Crystal; Method; Remark; Young's modulus [GPa]
amorphous Ta51Zr31Zn9Ti9 oxide; ML-r2SCAN+rVV10; a learned potential made the glass; 107